Within ML-r2SCAN+rVV10, AgBiP2S6 [R-3] (remark: without LO-TO splitting) is found to have a top optical phonon of 583 cm-1.